Machine-learning estimates, not calculations

- cubic TiPtGe(110)/trigonal barium magnesium niobate (11-20): ML-r2SCAN+rVV10 work of separation 2.06 J/m²
- cubic SrPd2(111)/tetragonal iron platinum (101): ML-r2SCAN+rVV10 work of separation 2.4 J/m²
- tetragonal pentatungsten trisilicide (110)/gallium selenide (0001) [P6_3/mmc]: ML-r2SCAN+rVV10 (remark: this method failed a lab check: work of separation) work of separation 0.81 J/m²
- tetragonal titanium aluminide (110)/cubic zinc gallate (110): ML-r2SCAN+rVV10 (remark: this method failed a lab check: work of separation) work of separation 1.93 J/m²
- cubic niobium-tin(110)/cubic barium fluoride (110): ML-r2SCAN+rVV10 (remark: this method failed a lab check: work of separation) work of separation 1.23 J/m²
- cubic lithium(110)/cubic beryllium telluride (110): ML-r2SCAN+rVV10 (remark: this method failed a lab check: work of separation) work of separation 0.88 J/m²
- rhombohedral Ba2PCl(10-14)/cubic rubidium calcium fluoride (110): ML-r2SCAN+rVV10 work of separation 0.53 J/m²
- AgMg(110)/beryllium aluminate (101) stack: ML-r2SCAN+rVV10 (remark: this method failed a lab check: a work of adhesion's change between two substrates) work of separation 1.39 J/m²
- hexagonal niobium nitride (10-12)/orthorhombic scandium monogermanide (111): ML-r2SCAN+rVV10 work of separation 2.93 J/m²
- monoclinic niobium diarsenide (001)/tetragonal molybdenum dioxide (100): ML-r2SCAN+rVV10 work of separation 2.1 J/m²
- cubic indium phosphide (111)A/cubic zinc telluride (111)B: ML-r2SCAN+rVV10 work of separation 1.42 J/m²
- tetragonal diplatinum silicide (112)/hexagonal AuSn(10-11): ML-r2SCAN+rVV10 work of separation 2.04 J/m²
- tetragonal tantalum phosphide (001)/cubic potassium chloride (100): ML-r2SCAN+rVV10 (remark: this method failed a lab check: work of separation) work of separation 0.62 J/m²
- tetragonal Nb3B2(110)/tetragonal gold(I) iodide (001): ML-r2SCAN+rVV10 (remark: this method failed a lab check: work of separation) work of separation 1.56 J/m²
- cubic silver(110)/tetragonal hafnium dihydride (101): ML-r2SCAN+rVV10 work of separation 1.93 J/m²
- cubic lead(111)/hexagonal nickel nitride (10-11): ML-r2SCAN+rVV10 work of separation 2.81 J/m²